Estimated by a model fitted to DFT

| compound | functional | remark | work of separation [J/m^2] |
|---|---|---|---|
| Ta2C (01-11) on a CuAlTe2 (001) substrate | ML-estimated r2SCAN+rVV10 | this method failed a lab check: work of separation | 1.8 |